monoclinic bismuth vanadate (010)/trigonal Mg3Nb6O11(0001) heterojunction / ML-r2SCAN+rVV10 with HSE06 band edges / valence offset (film less substrate): -2.56 eV
antiperovskite K3OI(110)/rhombohedral Ca2PI(10-14) heterojunction, coincidence cell 2 / ML-r2SCAN+rVV10 with HSE06 band edges / valence offset (film less substrate): 0.06 eV
monoclinic lanthanum tantalate (001)/trigonal silicon nitride (10-10) heterojunction / ML-r2SCAN+rVV10 with HSE06 band edges / valence offset (film less substrate): -1.80 eV
Fddd BaAu2P4(001) on Pnma Sb2Se3(100) / ML-r2SCAN+rVV10 with HSE06 band edges / valence offset (film less substrate): 0.63 eV
cubic Sc4C3(100)/cubic gallium arsenide (110) heterojunction / ML-r2SCAN+rVV10 with HSE06 band edges / valence offset (film less substrate): 0.80 eV
Ia-3 La2O3(110) on I-42d CuAlTe2(110) / ML-r2SCAN+rVV10 with HSE06 band edges / valence offset (film less substrate): -2.53 eV
Pnma Sr3SiO(010) on Fd-3m Ge(100) / ML-r2SCAN+rVV10 with HSE06 band edges / valence offset (film less substrate): -0.07 eV
orthorhombic YCuS2(100)/orthorhombic CsS(010) heterojunction, coincidence cell 3 / ML-r2SCAN+rVV10 with HSE06 band edges / valence offset (film less substrate): -0.35 eV
rhombohedral sodium bismuthate (0001)/cubic potassium zinc fluoride (100) heterojunction / ML-r2SCAN+rVV10 with HSE06 band edges / valence offset (film less substrate): -0.21 eV
CaFe2O4-type strontium indate (100)/6H silicon carbide (0001)A heterojunction, coincidence cell 2 / ML-r2SCAN+rVV10 with HSE06 band edges / valence offset (film less substrate): -2.54 eV
tetragonal AlGaAs2(001) [zincblende (100)]/cubic lead selenide (100) heterojunction / ML-r2SCAN+rVV10 with HSE06 band edges / valence offset (film less substrate): -0.01 eV
Pnma LaBO3(101) on P42/nmc HfO2(100) / ML-r2SCAN+rVV10 with HSE06 band edges / valence offset (film less substrate): -0.42 eV
orthorhombic AlGaN2(010) [wurtzite (10-10)]/tetragonal manganese(II) fluoride (110) heterojunction / ML-r2SCAN+rVV10 with HSE06 band edges / valence offset (film less substrate): -0.25 eV
F-43m ErAuSn(110) on R3m CsGeI3(11-20), fit 2 / ML-r2SCAN+rVV10 with HSE06 band edges (remark: 4f levels left out) / valence offset (film less substrate): 0.48 eV
tetragonal InGaSb2(112) [zincblende (110)]/orthorhombic AlGaN2(100) [wurtzite (11-20)] heterojunction / ML-r2SCAN+rVV10 with HSE06 band edges / valence offset (film less substrate): 2.33 eV
cubic HfPdSn(110)/rhombohedral molybdenum disulfide (0001) heterojunction / ML-r2SCAN+rVV10 with HSE06 band edges / valence offset (film less substrate): 0.57 eV